Ti3Cd/a-SiO2 interface
functional: ML-DFT (r2SCAN)
remark: a learned potential made the glass; this method failed a lab check
effective gate work function φm,eff: 3.77 eV